ML estimates for possibly hypothetical materials.

We ran ML-r2SCAN+rVV10 on Na5AlCdSnP4 [Cmc21] (temperature: 300) and found that its mean κ_lat at 300 K with no phonon–isotope scattering (r2SCAN phonon BTE) is 1.38 W m⁻¹ K⁻¹. When Rb6Mg4SiC6O21 [P-4] (temperature: 300) is calculated with ML-r²SCAN, the mean κ_lat at 300 K with no phonon–isotope scattering (r2SCAN phonon BTE) is 0.65 W m⁻¹ K⁻¹. We ran ML-r2SCAN+U on Sr4SiSn3O12 [P21] (evaluated at temperature T = 300 K) and found that its isotope-pure lattice thermal conductivity (LTC) is 1.96 W m⁻¹ K⁻¹. We ran ML-r²SCAN on MgSiO3 [R-3] (evaluated at temperature T = 300 K) and found that its isotope-pure lattice thermal conductivity (LTC) is 25.8 W m⁻¹ K⁻¹. We ran ML-r²SCAN on cubic Na2WO4 (temperature: 300) and found that its mean κ_lat at 300 K with no phonon–isotope scattering (r2SCAN phonon BTE) is 2.66 W m⁻¹ K⁻¹. When TlH2AsO4 [I-42d] (evaluated at temperature T = 300 K) is calculated with ML-r²SCAN, the isotope-pure lattice thermal conductivity (LTC) is 0.75 W m⁻¹ K⁻¹. We ran ML-r2SCAN+rVV10 on the magnesium antimonide Mg3Sb2 [P6cc] and found that its mean κ_lat at 300 K with no phonon–isotope scattering (r2SCAN phonon BTE) is 1.24 W m⁻¹ K⁻¹. When the magnesium zinc fluoride Mg2ZnF6 [P-1] is calculated with ML-r²SCAN, the mean κ_lat at 300 K with no phonon–isotope scattering (r2SCAN phonon BTE) is 6.3 W m⁻¹ K⁻¹.